Read every value below as a machine-learned estimate of what the stated method would give, not as a calculation or measurement. Some random noise has been added.

Note that the ML-r2SCAN work of separation for an interface holding 7.7 atoms of O per square nanometre between Au(111) and KCl(001) (rock salt structure) (remark: not checked against measurements) is about 0.1 J/m².
The minimum segregation energy (interface minus semiconductor interior, at the most favourable site) that ML-r2SCAN assigns to interstitial C at the junction of RhBi (relaxed from COD 9008914) and Si(001) (remark: an idealized interface) is -2.6 eV.
Applied to Ga occupying one Si site at the junction of VN and Si(001) (remark: an idealized interface), ML-r2SCAN gives the dopant segregation energy (positive if the dopant prefers the semiconductor interior to every interface site) as -0.7 eV.
Property: dopant segregation energy; system: In on a host lattice site at the interface between RhGe (MnP type) and SiGe(110) (remark: an idealized interface); ML-r2SCAN value: -1.2 eV.
